Estimates for ideal, clean interfaces

At the estimated r²SCAN+rVV10 level, a rhombohedral Ti<sub>5</sub>Al<sub>2</sub>C<sub>3</sub>(0001)/trigonal IrGe<sub>4</sub>(0001) junction shows an interface separation energy of 4.14 J m⁻².
At the estimated r²SCAN+rVV10 level, an antiperovskite Sr<sub>3</sub>BiN(100)/rhombohedral NdAlO<sub>3</sub>(01-12) junction shows an interface separation energy of 2.03 J m⁻².
At the estimated r²SCAN+rVV10 level, the Na(110)/BaO-terminated cubic perovskite-type BaSnO<sub>3</sub>(001) interface (remark: this method failed a lab check: a work of adhesion's change between two substrates) shows a work of interfacial separation per unit area of 0.53 J m⁻².
At the estimated r²SCAN+rVV10 level, P63/mmc Ti2GaC(0001) on P63/mmc Ho(10-11) shows an interface separation energy of 3.19 J m⁻².
At the estimated r²SCAN+rVV10 level, a cubic CdTe(110)/orthorhombic Bi<sub>2</sub>S<sub>3</sub>(100) junction shows an interface separation energy of 0.24 J m⁻².
According to estimated r²SCAN+rVV10, a tetragonal YSi<sub>2</sub>(103)/antifluorite Ir<sub>2</sub>P(100) junction has an interface separation energy of 5.63 J m⁻².
At the estimated r²SCAN+rVV10 level, a cubic InAs(110)/orthorhombic Sr<sub>2</sub>SnS<sub>4</sub>(100) junction shows an interface separation energy of 0.53 J m⁻².
According to estimated r²SCAN+rVV10, a β-Lu<sub>2</sub>Si<sub>2</sub>O<sub>7</sub>(110)/rhombohedral YOF(0001) junction has an interface separation energy of 1.21 J m⁻².
At the estimated r²SCAN+rVV10 level, a fcc Pt(111)/wurtzite CuI(10-10) junction (remark: this method failed a lab check: work of separation) shows an interface separation energy of 1.49 J m⁻².
At the estimated r²SCAN+rVV10 level, a cubic CoSi<sub>2</sub>(110)/hexagonal GaN(11-20) junction (remark: this method failed a lab check: work of separation) shows an interface separation energy of 2.28 J m⁻².
At the estimated r²SCAN+rVV10 level, a rhombohedral InSe(0001)/hexagonal LaSeF(0001) junction shows an interface separation energy of 0.33 J m⁻².
At the estimated r²SCAN+rVV10 level, a cubic LaRu<sub>2</sub>(111)/paraelectric BaAl<sub>2</sub>O<sub>4</sub>(0001) junction (remark: this method failed a lab check: work of separation) shows an interface separation energy of 2.28 J m⁻².
According to estimated r²SCAN+rVV10, a hexagonal YGa<sub>2</sub>(10-11)/hexagonal Ti<sub>2</sub>AlC(0001) junction has an interface separation energy of 3.31 J m⁻².
According to estimated r²SCAN+rVV10, Im-3m Fe(100) on Pnma Mg2SiO4(101) (remark: this method failed a lab check: work of separation) has an interface separation energy of 1.29 J m⁻².
According to estimated r²SCAN+rVV10, R3m BaTiO3(11-20) on I41/a SrAu2O4(110) has an interface separation energy of 1.5 J m⁻².
At the estimated r²SCAN+rVV10 level, a cubic Gd<sub>2</sub>O<sub>3</sub>(110)/tetragonal Ga<sub>2</sub>AsP(112) [zincblende (110)] junction shows an interface separation energy of 1.27 J m⁻².
At the estimated r²SCAN+rVV10 level, a hexagonal Ti<sub>5</sub>Si<sub>3</sub>(10-10)/orthorhombic Cu<sub>2</sub>GeTe<sub>3</sub>(010) junction shows an interface separation energy of 2.21 J m⁻².
At the estimated r²SCAN+rVV10 level, an orthorhombic V<sub>6</sub>Si<sub>5</sub>(010)/trigonal GaAsO<sub>4</sub>(01-12) junction (remark: this method failed a lab check: work of separation) shows an interface separation energy of 2.39 J m⁻².
According to estimated r²SCAN+rVV10, Pnnm Pd2B(101) on Fm-3m Ag(111) has an interface separation energy of 2.39 J m⁻².
According to estimated r²SCAN+rVV10, the Ir(111)/SiC(11−20) (4H type) interface (remark: this method failed its lab check) has a work of interfacial separation per unit area of 4.11 J m⁻².
According to estimated r²SCAN+rVV10, a tetragonal Sr<sub>2</sub>Nb<sub>5</sub>O<sub>9</sub>(001)/orthorhombic SrCaGe(001) junction (remark: this method failed a lab check: work of separation) has an interface separation energy of 1.53 J m⁻².
According to estimated r²SCAN+rVV10, a cubic Mo<sub>3</sub>Ge(110)/ε-Cu<sub>15</sub>Si<sub>4</sub>(110) junction has an interface separation energy of 4.6 J m⁻².
At the estimated r²SCAN+rVV10 level, a tetragonal V<sub>5</sub>Si<sub>3</sub>(100)/cubic TaC(100) junction shows an interface separation energy of 3.24 J m⁻².
According to estimated r²SCAN+rVV10, F-43m BAs(110) on P42/mnm MgSb2O6(101) has an interface separation energy of 1.61 J m⁻².